Estimates, from a fitted model

# ML-estimated formation enthalpy [eV/at.]; ML-estimated average atomic volume [Å³/atom]
Si3Th: -0.49 18.57
La-U compound LaU7: -0.01 23.2
Th-Cr compound ThCr5: 0.07 15.54